Estimated by a model fitted to DFT

According to ML-r2SCAN+rVV10, a P63mc CdS(11-20)/Fm-3m Na2S(110) junction has an interfacial work of separation of 0.52 J m-2. At the ML-r2SCAN+rVV10 level, a Cmcm AgCuS(100)/Pmn21 AgCd2GaS4(010) junction shows an interfacial work of separation of 0.71 J m-2. At the ML-r2SCAN+rVV10 level, P-3m1 CaMg2As2(0001) on I4/mmm Cs2HgO2(101) shows an interfacial work of separation of 0.8 J m-2. According to ML-r2SCAN+rVV10, Y(0001) bonded to Sn-terminated Zr2SnC(0001) (remark: this method has passed no lab check, and failed one on pairs that react) has an interfacial work of separation of 3.03 J m-2. According to ML-r2SCAN+rVV10, a Pm-3m YbPd(110)/P-3m1 ThCu2P2(0001) junction (remark: this method failed a lab check: work of separation) has an interfacial work of separation of 2.05 J m-2. At the ML-r2SCAN+rVV10 level, a P63/mmc MnSb(10-10)/Pnma SrRuO3(010) junction shows an interfacial work of separation of 2.2 J m-2. At the ML-r2SCAN+rVV10 level, a Fd-3m TiW(111) [bcc (111)]/P3121 BeF2(10-11) junction (remark: this method failed a lab check: work of separation) shows an interfacial work of separation of 1.28 J m-2. According to ML-r2SCAN+rVV10, I4/mmm Cs2HgO2(001) on Fm-3m HfO2(111) has an interfacial work of separation of 0.32 J m-2. According to ML-r2SCAN+rVV10, a Pnma IrSi(101)/P63/mmc PtSn(10-10) junction has an interfacial work of separation of 2.17 J m-2. According to ML-r2SCAN+rVV10, a P63/mmc NiAs(10-10)/Pm-3m ScPd3(110) junction has an interfacial work of separation of 2.67 J m-2. According to ML-r2SCAN+rVV10, a P4/nmm SmSF(001)/P4/nmm BiOI(001) junction has an interfacial work of separation of 0.39 J m-2. At the ML-r2SCAN+rVV10 level, a Pnma Ir2Si(100)/P63/mmc NiSb(10-10) junction shows an interfacial work of separation of 2.96 J m-2. According to ML-r2SCAN+rVV10, I4/mcm Mo5Si3(110) on Fm-3m Ar(111) (remark: this method failed a lab check: work of separation) has an interfacial work of separation of 0.21 J m-2. At the ML-r2SCAN+rVV10 level, W(110) on Sr-ended SrZrO3(010) (orthorhombic perovskite structure) (remark: this method failed a lab check: a work of adhesion's change between two substrates) shows an interfacial work of separation of 1.25 J m-2. According to ML-r2SCAN+rVV10, P-3m1 Ho2O2Se(01-11) on Pnma SrTa2O6(100) has an interfacial work of separation of 1.03 J m-2. According to ML-r2SCAN+rVV10, K(110) bonded to MgWO4(010) (remark: this method failed a lab check: a work of adhesion's change between two substrates) has an interfacial work of separation of 0.56 J m-2.